Neural-network predictions for known or invented materials (not first-principles results).

At the ML-r2SCAN+rVV10 with HSE06 band edges level, an InAs (110) (F-43m)/P (010) (Cmce) heterostructure shows a valence band discontinuity ΔEv (positive if higher in InAs) of -0.47 eV.